The following values are all machine-learning estimates of the named functional's results, rather than calculations or measurements. Some random noise has been added.

For a system consisting of the B-on-Si substitution located at the SiGe(110)/Mo3Ge boundary (remark: an idealized interface), the ML-estimated r2SCAN interface segregation energy (referenced to the dopant inside the semiconductor, negative if the best interface site attracts it) is -1.0 eV.
In the ML-estimated r2SCAN description of an interface between amorphous B0.9Hf0.1O1.55 and Si(001) containing interstitial H (remark: an idealized interface; a learned potential made the glass), the segregation energy (best interface site versus semiconductor bulk, negative values favour pile-up) is -0.73 eV.
[ML-estimated r2SCAN] The segregation energy per atom (most stable interface position minus a position inside the semiconductor) for an extra Cu atom between lattice sites at an interface site in the Pd2Si/Ge(111) stack (remark: an idealized interface) is -2.14 eV.
For a system consisting of amorphous Si0.9Ge0.1O2 on Si(001) with a substitutional Be atom at the interface (remark: an idealized interface; a learned potential made the glass), the ML-estimated r2SCAN segregation energy (best interface site versus semiconductor bulk, negative values favour pile-up) is -1.0 eV.
The ML-estimated r2SCAN value of the segregation energy (energy change on moving the dopant from inside the semiconductor to its most stable interface site) for Se at a site normally held by Si at an interface site in the TiAl (L10)/Si(111) stack (remark: an idealized interface) is -2.38 eV.
Here the segregation energy for the Pt_i defect placed at the LaZn-on-Si(001) interface (remark: an idealized interface) is given by ML-estimated r2SCAN as -2.55 eV.
Note on the Pt_i defect in the interfacial region of Y/Si(110) (remark: an idealized interface): interfacial segregation energy (energy at the preferred interface site, taking the semiconductor interior as zero) with ML-estimated r2SCAN is about -3.3 eV.
For the segregation energy (final minus initial energy as the dopant leaves the semiconductor interior for the best interface site) of C at a site normally held by Si placed at the YGe-on-Si(001) interface (remark: an idealized interface), ML-estimated r2SCAN yields -0.7 eV.
The table lists the ML-estimated r2SCAN dopant segregation energy (positive if the dopant prefers the semiconductor interior to every interface site) for Ta5Si3 on Si(111) with substitutional Ga at the interface (remark: an idealized interface) as -1.1 eV.
The table lists the ML-estimated r2SCAN interface segregation energy for interstitial Cu at the buried interface of Ti5Si3-covered Ge(110) (remark: an idealized interface) as -1.93 eV.
For the dopant segregation energy (best interface site relative to the semiconductor interior, negative if the interface is preferred) of one C atom in an interstitial position at the Si(110) face beneath a layer of YZn (remark: an idealized interface), ML-estimated r2SCAN yields about -2.09 eV.
According to ML-estimated r2SCAN, the best-site segregation energy (interface minus semiconductor interior) for an interface between NiSi2 (fluorite type) and Ge(111) containing interstitial H (remark: an idealized interface) equals -0.8 eV.
Property: segregation energy per dopant atom; system: the Bi_Si substitutional defect at the SiGe(110) face beneath a layer of Mg (remark: an idealized interface); ML-estimated r2SCAN value: -1.6 eV.
